Compound	Method	Remark	Result
4H-SiC/Dy0.8B0.2O0.91N0.39 interface	ML-r2SCAN with hybrid band edges	a learned potential made the glass; this method failed a lab check; 4f levels left out	conduction band offset (Dy0.8B0.2O0.91N0.39 minus 4H-SiC) 0.0 eV
amorphous Hf1O1.22N0.52 on AlGaAs2	ML-r2SCAN with hybrid band edges	a learned potential made the glass; this method failed a lab check	conduction band offset (Hf1O1.22N0.52 minus AlGaAs2) 0.7 eV
InGaAs2/Si0.7Al0.3O1.85 interface	ML-r2SCAN with hybrid band edges	a learned potential made the glass; this method failed a lab check	conduction band offset (Si0.7Al0.3O1.85 minus InGaAs2) 4.5 eV
GaN/Dy0.7Ti0.3O1.65 interface	ML-r2SCAN with hybrid band edges	a learned potential made the glass; this method failed a lab check; 4f levels left out	conduction band offset (Dy0.7Ti0.3O1.65 minus GaN) 1.3 eV
ML WSe2/B2O3 interface	ML-r2SCAN with hybrid band edges	a learned potential made the glass; this method failed a lab check	conduction band offset (B2O3 minus WSe2) 2.9 eV
ML WSe2/Si0.6Ca0.4O1.6 interface	ML-r2SCAN with hybrid band edges	a learned potential made the glass; this method failed a lab check	conduction band offset (Si0.6Ca0.4O1.6 minus WSe2) 2.4 eV
Ge7Sn/Al0.7La0.3O1.5 interface	ML-r2SCAN with hybrid band edges	a learned potential made the glass; this method failed a lab check	conduction band offset (Al0.7La0.3O1.5 minus Ge7Sn) 3.3 eV
4H-SiC/La0.9Mg0.1O1.45 interface	ML-r2SCAN with hybrid band edges	a learned potential made the glass; this method failed a lab check	conduction band offset (La0.9Mg0.1O1.45 minus 4H-SiC) 0.1 eV
4H-SiC/Tb0.7Ti0.3ON0.43 interface	ML-r2SCAN with hybrid band edges	a learned potential made the glass; this method failed a lab check; 4f levels left out	conduction band offset (Tb0.7Ti0.3O1N0.43 minus 4H-SiC) -0.3 eV
ML MoS2/PrGdO3 interface	ML-r2SCAN with hybrid band edges	a learned potential made the glass; this method failed a lab check; 4f levels left out	conduction band offset (PrGdO3 minus MoS2) 3.5 eV
amorphous CaO on InAs	ML-r2SCAN with hybrid band edges	a learned potential made the glass; this method failed a lab check	conduction band offset (CaO minus InAs) 2.8 eV
GaN/Ba0.9Ga0.1O1.05 interface	ML-r2SCAN with hybrid band edges	a learned potential made the glass; this method failed a lab check	conduction band offset (Ba0.9Ga0.1O1.05 minus GaN) 0.9 eV
GaN/Be0.9Si0.1O1.1 interface	ML-r2SCAN with hybrid band edges	a learned potential made the glass; this method failed a lab check	conduction band offset (Be0.9Si0.1O1.1 minus GaN) 3.3 eV
Si3Ge/Sc0.9Y0.1O1.5 interface	ML-r2SCAN with hybrid band edges	a learned potential made the glass; this method failed a lab check	conduction band offset (Sc0.9Y0.1O1.5 minus Si3Ge) 1.9 eV
4H-SiC/Si0.7Sc0.3O1.59N0.18 interface	ML-r2SCAN with hybrid band edges	a learned potential made the glass; this method failed a lab check	conduction band offset (Si0.7Sc0.3O1.59N0.18 minus 4H-SiC) 2.2 eV
GaN/Si0.7Ge0.3O1.7 interface	ML-r2SCAN with hybrid band edges	a learned potential made the glass; this method failed a lab check	conduction band offset (Si0.7Ge0.3O1.7 minus GaN) 2.8 eV
4H-SiC/Ba0.6Zr0.4O1.4 interface	ML-r2SCAN with hybrid band edges	a learned potential made the glass; this method failed a lab check	conduction band offset (Ba0.6Zr0.4O1.4 minus 4H-SiC) 0.1 eV
GaN/Y0.8Nb0.2O2.1 interface	ML-r2SCAN with hybrid band edges	a learned potential made the glass; this method failed a lab check	conduction band offset (Y0.8Nb0.2O2.1 minus GaN) 1.3 eV
ML WSe2/Al0.5Si0.5N1.17 interface	ML-r2SCAN with hybrid band edges	a learned potential made the glass; this method failed a lab check	conduction band offset (Al0.5Si0.5N1.17 minus WSe2) 1.1 eV
InP/Ta2Zr2O9 interface	ML-r2SCAN with hybrid band edges	a learned potential made the glass; this method failed a lab check	conduction band offset (Ta2Zr2O9 minus InP) 2.0 eV
InAs/Nb0.6Hf0.4O2.3 interface	ML-r2SCAN with hybrid band edges	a learned potential made the glass; this method failed a lab check	conduction band offset (Nb0.6Hf0.4O2.3 minus InAs) 2.3 eV
ML MoS2/Zr0.6Ga0.4O1.8 interface	ML-r2SCAN with hybrid band edges	a learned potential made the glass; this method failed a lab check	conduction band offset (Zr0.6Ga0.4O1.8 minus MoS2) 1.7 eV
4H-SiC/Mn0.9Sc0.1O1.95 interface	ML-r2SCAN with hybrid band edges	a learned potential made the glass; this method failed a lab check	conduction band offset (Mn0.9Sc0.1O1.95 minus 4H-SiC) -0.3 eV
ML WS2/Hf0.9Mg0.1O1.9 interface	ML-r2SCAN with hybrid band edges	a learned potential made the glass; this method failed a lab check	conduction band offset (Hf0.9Mg0.1O1.9 minus WS2) 2.1 eV